Within ML-r2SCAN, AsK3Se4 [I-43m, #217] is found to have a modulus of rigidity of 6.6 GPa.

Within ML-r2SCAN, Zr3Pd3ZnIn2 [Amm2] is found to have a modulus of rigidity of 53 GPa.